Surrogate-model predictions

{"compound": "RuO₂ (100) on GaO₂H (100)", "method": "ML-estimated r2SCAN+rVV10", "remark": "this method failed a lab check: work of separation", "work of separation (WoS) [J m⁻²]": 2.07}
{"compound": "Pt (110) on orthorhombic BaTiO₃ (100)", "method": "ML-estimated r2SCAN+rVV10", "remark": "this method failed a lab check: work of separation", "work of separation (WoS) [J m⁻²]": 1.81}
{"compound": "Ca (111) on Na₄OI₂ (001)", "method": "ML-estimated r2SCAN+rVV10", "remark": "this method failed a lab check: work of separation", "work of separation (WoS) [J m⁻²]": 0.19}
{"compound": "Ta₅Si₃ (211) on RbBr (100)", "method": "ML-estimated r2SCAN+rVV10", "remark": "this method failed a lab check: work of separation", "work of separation (WoS) [J m⁻²]": 0.48}